Surrogate-model predictions

{"formula": "monoclinic hafnia", "case": "Nb–B defect pair (Nb_Hf–B_Hf)", "xc": "surrogate HSE06", "pairing energy (positive if bound) for neutral defects [eV]": 3.34}
{"formula": "4H-SiC", "sg": "P63mc", "case": "Cl on C's site next to N on C's site", "xc": "ML-HSE06", "remark": "shallow levels aren't counted", "(+1/0) CTL above the VBM [eV]": 2.3}